Rough figures, taken from calculations and perturbed at random.

Density functional theory with approximate PBE0 puts the charge-state transition level (0/−2) referenced to the VBM for the La(Hf)–H(i) pair in orthorhombic HfO2 (hafnium dioxide) (No. 29) at 4.07 eV.
Approximate r2SCAN puts the binding energy Eb for (C(O)–La(Zr)) (q = -1) from C(O) (q = 0) + La(Zr) (q = -1) (energy cost of separating the pair) for the C(O)–La(Zr) pair in baddeleyite (zirconium oxide) at about 0.8 eV.
The approximate r2SCAN functional places the binding energy Eb for (F(O)–Va(Be)) (q = +1) from F(O) (q = +1) + Va(Be) (q = 0) (energy cost of separating the pair) for the F(O)–Va(Be) pair in wurtzite beryllium monoxide at about 1.07 eV.
The approximate HSE06 data give the binding energy Eb for neutral pair from neutral constituents (energy cost of separating the pair) for the Ta(Mo)–Va(S) pair in molybdenite (molybdenum(IV) sulfide) (No. 194) as 0.30 eV.
Going by approximate HSE06, the charge-state transition level (−1/−3) referenced to the VBM for the N(O)–Va(O) pair in alpha-aluminium oxide (remark: at or just beyond a band edge in HSE06) should be 8.48 eV.
If you need the energy barrier for migration along [1 0 0] for the C–vacancy pair moving on the O sublattice in zircon-type hafnium(IV) silicate (No. 141, q = 0) (remark: In r2SCAN a form with the empty site further from the guest, or the host further rearranged, lies up to 0.8 eV below the lowest compact form), approximate HSE06 gives about 1.81 eV.
At the approximate HSE06 level, the charge-state transition level (−2/−4) referenced to the VBM for the Sr(Zr)–Sr(Zr) pair in monoclinic zirconium oxide (No. 14) (remark: the host may rearrange around Sr_Zr–Sr_Zr(-2)) is about 1.9 eV.
If approximate r²SCAN+rVV10 with HSE06 band edges is used for the rhombohedral NaTmS2 (0001)/fluorite CaF2 (111) interface (remark: 4f levels left out), the resulting conduction-band offset (NaTmS2 minus CaF2) is about -0.79 eV.
